Machine-learning estimates, not calculations

zinc-blende GaAs (F-43m), complex of the Zn_Ga substitutional defect and the Ge_Ga substitutional defect at nearest-neighbour separation
functional: ML-HSE06
binding energy with the Fermi level at the conduction band's bottom: 0.29 eV

4H-SiC (P63mc), O replacing a C atom beside Al in place of one C atom
functional: ML-HSE06
binding energy with the Fermi level at the conduction band's bottom: 1.12 eV

beta-Si3N4 (P63/m), Cr_i defect with C on the Si sublattice as its nearest neighbour
functional: estimated HSE06
charge-conserving binding energy for C_Si(-2) + Cr_i(0) → C_Si–Cr_i(-2): 3.11 eV

anatase (TiO2), F_O-Zn_Ti complex
functional: ML-predicted HSE06
binding energy (positive if they attract) (F_O(+1) + Zn_Ti(+1) → F_O–Zn_Ti(+2)): 0.24 eV

h-BN (P63/mmc), one Ge atom in place of a host B atom immediately neighbouring interstitial Li
functional: ML-estimated HSE06
binding energy (positive if they attract) (Fermi level at mid-gap): 0.76 eV

orthorhombic Si2N2O, complex of Se at an O site and a Ni_i interstitial
functional: ML-HSE06
binding energy (positive if they attract) (Se_O(+1) + Ni_i(+1) → Se_O–Ni_i(+2)): 0.14 eV

monoclinic HfO2, substitutional Nb on the Hf site and interstitial F side by side
functional: ML-predicted HSE06
binding energy (positive if they attract) (Nb_Hf(+1) + F_i(-1) → Nb_Hf–F_i(0)): 0.35 eV

Hf0.5Zr0.5O2 in hafnia's polar orthorhombic form, with Hf and Zr in alternate (001) planes, C on Hf's site next to Mn on Hf's site
functional: ML-HSE06
binding energy evaluated at mid-gap: 0.59 eV

cubic InP (F-43m), Fe atom occupying an In site next to a H_i interstitial
functional: surrogate HSE06
binding energy with pair and constituents neutral: 1.67 eV

beta-Ga2O3, Be substitutional on Ga neighboring vanadium at an interstitial site
functional: ML-predicted HSE
association energy (energy released on pairing) for Be_Ga^- + vanadium_i^+ -> (Be_Ga-vanadium_i)^0: 1.05 eV

2H-MoS2, B on Mo's site next to interstitial Be
functional: ML-HSE06
binding energy at E_F = the valence band's top: 1.83 eV

m-ZrO2, Mn substituting for Zr in the first coordination shell of Ge at a site normally held by Zr
functional: ML-predicted HSE06
energy lowering upon pairing, Ge_Zr(0) + Mn_Zr(-2) → Ge_Zr–Mn_Zr(-2): 0.19 eV

CuAu-I ordered InGaAs2 (P-4m2), N on As's site next to Ti on Ga's site, an ordered alloy
functional: ML-estimated HSE06
binding energy with the Fermi level at the valence band's top: 0.07 eV

cubic BAs (F-43m), substitutional As on the B site paired with N on the As sublattice at nearest-neighbour distance
functional: estimated HSE06
complex binding energy for total charge -1: 1.86 eV

CaF2 (Fm-3m), substitutional N on the F site next to a single Te atom replacing F
functional: ML-estimated HSE06
complex binding energy for total charge +3: 3.05 eV

wurtzite aluminium nitride (P6<sub>3</sub>mc, no. 186), B substitutional on Al complexed with a vanadium interstitial defect
functional: surrogate HSE06
binding energy (positive if they attract) (B_Al(0) + vanadium_i(+2) → B_Al–vanadium_i(+2)): 1.21 eV

silicon, interstitial Mn atom paired with Sb at a site normally held by Si at nearest-neighbour distance
functional: ML-predicted HSE06
complex binding energy, Sb_Si(+1) + Mn_i(0) → Sb_Si–Mn_i(+1): 0.07 eV

rock-salt MgO, Cu on Mg's site next to interstitial Co
functional: ML-estimated HSE06
binding energy associated with Cu_Mg(+1) + Co_i(+2) → Cu_Mg–Co_i(+3): 0.19 eV

α-quartz SiO2, complex of a Na_Si substitution and Nb replacing a Si atom
functional: ML-estimated HSE06
binding energy (positive if they attract) (between neutral defects): 4.92 eV

wurtzite GaN (P63mc), 1NN complex of C at an interstitial site with Al at a site normally held by Ga
functional: ML-estimated HSE06
association energy for Al_Ga(0) + C_i(+2) → Al_Ga–C_i(+2): 0.16 eV

zincite (ZnO), B_Zn-N_O pair
functional: ML-estimated HSE06
binding energy for B_Zn(+1) + N_O(0) → B_Zn–N_O(+1): 0.38 eV

A-La2O3, P at a site normally held by O directly beside one C atom in place of a host O atom
functional: ML-estimated HSE06
binding energy evaluated at mid-gap: 2.61 eV

cubic Y2O3 (Ia-3), Be on Y's site next to interstitial K
functional: ML-predicted HSE06
binding energy (positive if they attract) (Fermi level at the conduction band's bottom): 0.95 eV

quartz-type GeO2, nearest-neighbor pair of a F atom at an interstitial site and Na on the Ge site
functional: ML-predicted HSE06
binding energy (positive if they attract) (Na_Ge(+1) + F_i(0) → Na_Ge–F_i(+1)): 1.77 eV

zircon, ZrSiO4, rhenium atom occupying a zirconium site next to titanium at a zirconium site
functional: ML-estimated HSE06
energy released by the reaction Re_Zr(-2) + Ti_Zr(-1) → Re_Zr–Ti_Zr(-3): -0.25 eV

α-Al2O3 (R-3c), N_O substitutional defect immediately neighbouring interstitial Cr
functional: surrogate HSE06
reaction energy gain for N_O(-1) + Cr_i(-1) → N_O–Cr_i(-2): -0.09 eV

zinc-blende GaP, V_Ga-Cl_i complex
functional: ML-HSE06
binding energy of the complex formed via v_Ga(-2) + Cl_i(0) → v_Ga–Cl_i(-2): 2.33 eV

cuprite (Cu2O), single Ge atom replacing Cu next to the Sc-on-Cu substitution
functional: estimated HSE06
binding energy (positive if they attract) (Ge_Cu(0) + Sc_Cu(+1) → Ge_Cu–Sc_Cu(+1)): 0.65 eV

bulk 2H-WSe2, La-on-W substitution with an extra C atom between lattice sites as its nearest neighbour
functional: ML-predicted HSE06
binding energy of the neutral pair: 2.32 eV

SiGe, ordered as zinc blende (the real alloy is random), vacancy of Ge next to interstitial N
functional: surrogate HSE06
neutral-state association energy: 2.61 eV

bixbyite In2O3, first-neighbour pair formed by Zn substituting for In and an interstitial Cl atom
functional: surrogate HSE06
binding energy (attraction positive) for Zn_In(-1) + Cl_i(+1) → Zn_In–Cl_i(0): 0.93 eV

InGaZnO4 (P2/m), B occupying one In site with Mg on the In sublattice as its nearest neighbour, an ordered alloy
functional: ML-predicted HSE06
charge-conserving binding energy for B_In(+1) + Mg_In(0) → B_In–Mg_In(+1): 0.54 eV